# Learned estimates of DFT results for materials that may not exist

Crystal, Method, Unrelaxed work of separation [J/m²]
Tl(10-10)/1L HfSe2 contact, ML-r2SCAN+rVV10, 0.48
Sb(01-12)/1L Bi2Te3 contact, ML-r2SCAN+rVV10, 0.34
Pt(111)/1L WSi2N4 contact, ML-r2SCAN+rVV10, 0.56
CoSi2(110)/1L antimonene contact, ML-r2SCAN+rVV10, 1.36
As(0001)/1L MoSi2N4 contact, ML-r2SCAN+rVV10, 0.26
Ru(10-10)/1L h-BN contact, ML-r2SCAN+rVV10, 0.74
Cd(10-10)/1L PtSe2 contact, ML-r2SCAN+rVV10, 0.50
monolayer GeSe on HfSiS, ML-r2SCAN+rVV10, 0.36
monolayer PdSe2 on Ti3C2Cl2, ML-r2SCAN+rVV10, 0.21
VSe2/1L PtS2 contact, ML-r2SCAN+rVV10, 0.30
monolayer MoS2 on Co(10-10), ML-r2SCAN+rVV10, 1.35
Bi(0001)/1L ZrSe3 contact, ML-r2SCAN+rVV10, 0.49
monolayer BiOI on PdBi2, ML-r2SCAN+rVV10, 0.29
TaC(100)/1L ZrSe2 contact, ML-r2SCAN+rVV10, 1.03
monolayer h-BN on RuAl(110), ML-r2SCAN+rVV10, 0.40
Re(0001)/1L ZrSe3 contact, ML-r2SCAN+rVV10, 2.30
ZrN(100)/1L h-BN contact, ML-r2SCAN+rVV10, 0.47
NbN(100)/1L GaTe contact, ML-r2SCAN+rVV10, 0.86
Mo(110)/1L WSi2N4 contact, ML-r2SCAN+rVV10, 0.88
NiTe2/1L HfS2 contact, ML-r2SCAN+rVV10, 0.28
Pt(111)/1L MoSe2 contact, ML-r2SCAN+rVV10, 1.09
Hf(0001)/1L antimonene contact, ML-r2SCAN+rVV10, 1.93
Ir(111)/1L GeS contact, ML-r2SCAN+rVV10, 2.16
TiS2/1L PbI2 contact, ML-r2SCAN+rVV10, 0.20
Nb2CS2/1L SnS contact, ML-r2SCAN+rVV10, 0.41
CoSi2(110)/1L GaSe contact, ML-r2SCAN+rVV10, 0.42
monolayer BiOBr on Al(110), ML-r2SCAN+rVV10, 0.31
Ru(0001)/1L WSe2 contact, ML-r2SCAN+rVV10, 1.30
Au(111)/1L PbI2 contact, ML-r2SCAN+rVV10, 0.40
Ag(111)/1L SnSe2 contact, ML-r2SCAN+rVV10, 1.04
CoSi2(111)/1L BiOBr contact, ML-r2SCAN+rVV10, 0.28
Pt(111)/1L GeSe contact, ML-r2SCAN+rVV10, 2.17